## Sc2GaSi2 [P4/mbm]
ML-r²SCAN results
absorption cross section per particle volume (C_abs/V) for a small sphere immersed in water, 700 to 1350 nm: 4.49 μm²/μm³

## Ba2Au4Ga3Al [P-4m2, tetragonal]
ML-r²SCAN results
absorption cross section per particle volume (C_abs/V) for a small sphere immersed in water, 700 to 1350 nm: 4.90 μm²/μm³

## FeMgCu [I4mm, tetragonal]
ML-r²SCAN results
absorption cross section per particle volume (C_abs/V) for a small sphere immersed in water, 700 to 1350 nm: 5.59 μm²/μm³

## PtGaB [P21/m, monoclinic]
ML-r²SCAN results
absorption cross section per particle volume (C_abs/V) for a small sphere immersed in water, 700 to 1350 nm: 5.53 μm²/μm³

## LaSc2Ge2 [P4/nmm, tetragonal]
ML-r²SCAN results
absorption cross section per particle volume (C_abs/V) for a small sphere immersed in water, 700 to 1350 nm: 5.05 μm²/μm³

## Ba3Ni2Sn3 [F222]
ML-r²SCAN results
absorption cross section per particle volume (C_abs/V) for a small sphere immersed in water, 700 to 1350 nm: 7.75 μm²/μm³

## Sr3La19Co18Sn6Ir2 [R-3m, rhombohedral]
ML-r²SCAN results
absorption cross section per particle volume (C_abs/V) for a small sphere immersed in water, 700 to 1350 nm: 4.77 μm²/μm³

## Ta2MgSn3 [R-3m, rhombohedral]
ML-r²SCAN results
absorption cross section per particle volume (C_abs/V) for a small sphere immersed in water, 700 to 1350 nm: 4.77 μm²/μm³